Estimated by a model fitted to DFT

ML-estimated HSE06 run on monoclinic HfO2, Y on Hf's site next to interstitial Hf (remark: shallow levels aren't counted) finished: transition level above valence band (0/-1) = 5.04 eV
ML-predicted HSE06 run on theta-Al2O3, vacant O site immediately neighbouring Cr at an interstitial site (remark: shallow levels aren't counted) finished: depth of the +3/+2 level below the CBM = 4.39 eV
surrogate HSE06 run on monoclinic ZrO2 (P21/c), interstitial C next to interstitial N finished: complex binding energy for total charge +6 = -1 eV
surrogate HSE06 run on 4H-SiC (P63mc), complex of a Ga_C substitution and an O_C substitution finished: equilibrium binding energy at the conduction band's bottom = 0.98 eV